cubic silver oxide (100)/tetragonal Zr3GeO8(001) interface by ML-r2SCAN+rVV10 with HSE06 band edges → Ev(Ag2O) - Ev(Zr3GeO8) 1.84 eV
Co2IrGa3 (space group P4/nmm) by ML-DFT-HSE06 → predicted energy band gap 0.00 eV
amorphous SiO2/HfO2 stack with an oxide layer whose cations are 75% sodium and 25% tantalum by ML-DFT-r2SCAN (remark: a learned potential made the glass; this method failed a lab check; the HfO2 is largely crystalline) → Vth shift -1.332 V
LaPd3Si2 (space group P6/mmm) by ML-DFT-r2SCAN → bulk modulus B 139 GPa
Ti-terminated lead titanate (100)–cerium(001) interface by ML-r2SCAN+rVV10 with HSE06 band edges → φBn 0.21 eV
4H-SiC–Pr0.8Ti0.2O1.6 interface by ML-r2SCAN with hybrid band edges (remark: a learned potential made the glass; this method failed a lab check; 4f levels left out) → Ec(Pr0.8Ti0.2O1.6) - Ec(4H-SiC) 0.13 eV
Li2Ni5MnO8 (space group Cmcm) by ML-r2SCAN+U → effective mass of holes 2.03 m0
Cs4Rb2Li6Se9 (space group C222) by ML-DFT-HSE06 → predicted energy band gap 1.82 eV
CaSnTe2 (space group P4/mmm) by ML-HSE06, on the structure from r2SCAN+rVV10 → electronic contribution to the relative permittivity at the HSE06 level 20.6
Nb8ZnPC4 (space group P-3m1) by ML-DFT-r2SCAN → room-temperature resistivity 62 μΩ-cm
CsBiMoSe5 (space group Pmna) by ML-DFT-r2SCAN → E_f -0.66 eV/atom
Ba3Be4Cr2CuIr6 (space group P4/mmm) by ML-r2SCAN+rVV10 → modulus of rigidity 38.9 GPa
ZnO/Al0.9375Ga0.0625N on GaN(10−10) by ML-HSE06+SOC (remark: this method failed a lab check) → Ec(Al0.9375Ga0.0625N) - Ec(ZnO) 1.43 eV
AgGaSnO2 (space group P-3m1), V_O migration, path: the easiest by ML-r2SCAN+U on a learned potential's paths → migration energy 1.53 eV
amorphous Te-As-Ge (28 at.% As and 3 at.% Ge, balance Te) by ML-r2SCAN with HSE06's shift (remark: a learned potential made the glass; this method failed a lab check) → predicted Tauc optical gap 0.65 eV
LaScC2 (space group P42/mmc), (114) surface by ML-BEEF-vdW, on RPBE's structures → BEEF-vdW oxygen adsorption energy E_ads -2.92 eV
AgIn2AsS2 (space group Pm-3), 300 K by ML-r2SCAN+rVV10 → lattice thermal conductivity κl in the absence of isotopic disorder 1.24 W/(m K)
Ba14Fe14O39 (space group P1) by ML-DFT-HSE06 → predicted energy band gap 1.46 eV
Ga3Fe5Ir10 (space group P-1) by ML-DFT-PBEsol → room-temperature resistivity 66 μΩ-cm
crystalline W3Mo deposited on zirconia, with 2 O/nm² at the interface by ML-DFT-r2SCAN (remark: a learned potential made the glass) → rigid work of separation 3.18 J m⁻²
Sc2InO4Br (space group P-421m) by ML-DFT-HSE06 → predicted energy band gap 4.16 eV
trigonal silicon nitride (10-10)/cubic sodium chloride (100) interface by ML-r2SCAN+rVV10 (remark: this method failed a lab check) → work of separation W_sep 0.89 J m⁻²
bcc molybdenum(110)/tetragonal zirconium silicon selenide (001) interface by ML-r2SCAN+rVV10 (remark: this method failed a lab check) → work of separation W_sep 2.01 J m⁻²
SrTiFe3Sb3O14 (space group P21/c), at 300 K by ML-r2SCAN+U → lattice thermal conductivity κl in the absence of isotopic disorder 4.6 W/(m K)
Ti2Co2Ir (space group P4/mbm) by ML-DFT-r2SCAN → predicted energy band gap 0.00 eV
HoCr3Ga3O15 (space group Cc) by ML-DFT-r2SCAN → modulus of rigidity 32.2 GPa
rhombohedral antimony(0001)/stannite silver zinc tin sulfide (001) contact by ML-r2SCAN+rVV10 with HSE06 band edges (remark: this method failed a lab check) → φBn 0.47 eV
Rb4MnF6 (space group Fmm2) by ML-r2SCAN+U → effective mass of holes 32.1 m0
Bi2GaO6 (space group P42/mnm), (0 0 1)-oriented surface by ML-DFT-r2SCAN → workfunction 6.13 eV
Sr21Gd2S12O12 (space group P2/m) by ML-DFT-r2SCAN (remark: without LO-TO splitting) → top zone-centre optical mode 439 cm^-1
HfCu deposited on hafnium oxide, with 7 O/nm² at the interface by ML-DFT-r2SCAN (remark: a learned potential made the glass; this method failed a lab check) → Φm,eff 3.72 eV
SiO2 (space group P3221), N_Si by ML-r2SCAN with HSE06 band edges (remark: further charges may be stable) → (-/0) defect level above the top of the valence band 4.18 eV